{"formula": "La2CuAs", "sg": "P21/m", "xc": "ML-DFT-r2SCAN", "imaginary part of the dielectric function at 633 nm": 11.4}